{"formula": "Ti2AuC", "sg": "P63/mmc", "xc": "ML-r²SCAN", "bulk modulus B [GPa]": 169}
{"formula": "TiGeF6", "sg": "R3", "xc": "ML-r²SCAN", "total integrated IR intensity [km/mol]": 4580}